Estimated by a model fitted to DFT

Within ML-estimated r2SCAN+rVV10, Os(0001) on YVO4(100) (remark: this method failed a lab check: a work of adhesion's change between two substrates) is found to have a work of separation of 1.11 J/m².
Within ML-estimated r2SCAN+rVV10, P63/mmc NiAs(10-11) on P63/mmc Ti2AlN(0001) is found to have a work of separation of 4.52 J/m².
Within ML-estimated r2SCAN+rVV10, P63/mmc RhTe(10-10) on Cmcm CaTi2O4(021) is found to have a work of separation of 2.04 J/m².
ZrGe2(021) on CoSn2(101) was studied in ML-estimated r2SCAN+rVV10, where its work of separation equals 1.41 J/m².
P63/mcm Zr5Si3(10-10) on P-3m1 SiTe2(0001) was studied in ML-estimated r2SCAN+rVV10, where its work of separation equals 2.77 J/m².
NbRu(111) on Nb2C(100) was studied in ML-estimated r2SCAN+rVV10, where its work of separation equals 4.77 J/m².
ZnO(10-10) on Ar(100) was studied in ML-estimated r2SCAN+rVV10, where its work of separation equals 0.17 J/m².
Within ML-estimated r2SCAN+rVV10, ThSe(100) on SnO2(110) (remark: this method failed a lab check: work of separation) is found to have a work of separation of 3.32 J/m².
NbIr(100) on ZrNi3(10-11) was studied in ML-estimated r2SCAN+rVV10, where its work of separation equals 4.98 J/m².
PtAl(110) on RuSi(100) was studied in ML-estimated r2SCAN+rVV10 (remark: this method failed a lab check: work of separation), where its work of separation equals 3.44 J/m².
Within ML-estimated r2SCAN+rVV10, Al6Ge5(10-11) on SrY2O4(100) is found to have a work of separation of 1.43 J/m².
Fd-3m LaPt2(110) on Ibam SiS2(010) was studied in ML-estimated r2SCAN+rVV10 (remark: this method failed a lab check: work of separation), where its work of separation equals 0.76 J/m².
ZrGe2(001) on ThGe(100) was studied in ML-estimated r2SCAN+rVV10, where its work of separation equals 1.76 J/m².
Mo3Ga(111) on Mg2Si(111) was studied in ML-estimated r2SCAN+rVV10 (remark: this method failed a lab check: work of separation), where its work of separation equals 2.47 J/m².
Within ML-estimated r2SCAN+rVV10, Ag(100) on Ru4Si3(001) is found to have a work of separation of 2.35 J/m².
P4/nmm SnO(001) on Fd-3m CoCr2O4(100) was studied in ML-estimated r2SCAN+rVV10, where its work of separation equals 0.94 J/m².
Within ML-estimated r2SCAN+rVV10, NiS(10-11) on SrSn2As2(0001) is found to have a work of separation of 0.63 J/m².
Within ML-estimated r2SCAN+rVV10, CuS(0001) on BP(100) (remark: this method failed a lab check: work of separation) is found to have a work of separation of 2.21 J/m².
Nb5Se4(110) on TaB(111) was studied in ML-estimated r2SCAN+rVV10, where its work of separation equals 2.08 J/m².
Within ML-estimated r2SCAN+rVV10, P6/mmm MgB2(0001) on F-43m GaSb(110) (remark: this method failed a lab check: work of separation) is found to have a work of separation of 1.83 J/m².
TbZn(110) on MnIr(110) was studied in ML-estimated r2SCAN+rVV10, where its work of separation equals 3.72 J/m².
ThRh3(110) on Cu2O(110) was studied in ML-estimated r2SCAN+rVV10 (remark: this method failed a lab check: work of separation), where its work of separation equals 3.1 J/m².
Within ML-estimated r2SCAN+rVV10, YNi2(110) on ScAl3(111) is found to have a work of separation of 3.45 J/m².
Within ML-estimated r2SCAN+rVV10, ilmenite-type CaSnO3(10-14) on TiO2(112) (I41/amd) is found to have a work of separation of 1.2 J/m².
Cmcm ScGe(111) on Fm-3m LaSe(100) was studied in ML-estimated r2SCAN+rVV10, where its work of separation equals 1.31 J/m².
NiTe2(0001) on AlN(10-10) was studied in ML-estimated r2SCAN+rVV10 (remark: this method failed a lab check: work of separation), where its work of separation equals 0.73 J/m².
Within ML-estimated r2SCAN+rVV10, Fm-3m Au(100) on R-3m Sr3V2O8(0001) (remark: this method failed a lab check: work of separation) is found to have a work of separation of 0.58 J/m².
Within ML-estimated r2SCAN+rVV10, Fm-3m Cu(110) on P-3m1 Ac2O3(01-11) (remark: this method failed a lab check: work of separation) is found to have a work of separation of 1.25 J/m².
Fd-3m Fe3O4(110) on Pa-3 PtAs2(110) was studied in ML-estimated r2SCAN+rVV10 (remark: this method failed a lab check: work of separation), where its work of separation equals 1.45 J/m².
Within ML-estimated r2SCAN+rVV10, tetragonal ZrO2(001) on LiH(100) is found to have a work of separation of 0.64 J/m².
Within ML-estimated r2SCAN+rVV10, Ti(10-10) on hexagonal Si3N4(10-10) (remark: this method failed a lab check: work of separation) is found to have a work of separation of 4.06 J/m².
Within ML-estimated r2SCAN+rVV10, LaH2(111) on SrZnO2(001) (remark: this method failed a lab check: work of separation) is found to have a work of separation of 1.49 J/m².